Sr3Pt4As4 (Immm) by ML-DFT (r2SCAN) -> estimated energy band gap 0.0 eV
orthorhombic CaSiN$_2$ (calcium silicon nitride) (P2$_1$2$_1$2$_1$) by ML-revTPSS -> estimated energy band gap 3.6 eV